Properties predicted by machine learning (not simulated directly):

- CLa5Te4 (No. 79): ML-DFT (r2SCAN) sunlight absorbed by an opaque piece 65.6 %
- Ca2Ga2Y3 (No. 12): ML-DFT (r2SCAN) sunlight absorbed by an opaque piece 45.2 %